Surrogate-model predictions for known or invented materials:

When PdSO₃ (P2₁/m, #11) is calculated with ML-r²SCAN+rVV10, the vibrational free energy F_vib at T = 600 K is -26 meV/atom.
We ran ML-r2SCAN meta-GGA on SrTh(PO₄)₂ (P1, #1) and found that its vibrational free energy F_vib at T = 600 K is -23 meV/atom.
When ZnFe₃Tc₂F₁₄ (P4₂/mnm, #136) is calculated with ML-r²SCAN+U, the vibrational free energy F_vib at T = 600 K is -90 meV/atom.
When BaAlZnTaO₆ (P1, #1) is calculated with ML-r2SCAN meta-GGA, the vibrational free energy F_vib at T = 600 K is -57 meV/atom.
We ran ML-r²SCAN+rVV10 on Sr10Mg3Zn2As10 (P2/m) and found that its vibrational free energy F_vib at T = 600 K is -185 meV/atom.
We ran ML-r²SCAN+rVV10 on Cs₃InSe₃ (P-1, #2) and found that its vibrational free energy F_vib at T = 600 K is -275 meV/atom.
We ran ML-r²SCAN+U+rVV10 on CaF₂ (P4₂/mnm, #136) and found that its vibrational free energy F_vib at T = 600 K is -102 meV/atom.
We ran ML-r²SCAN+rVV10 on RaAg₂GeS₄ (C2/m, #12) and found that its vibrational free energy F_vib at T = 600 K is -187 meV/atom.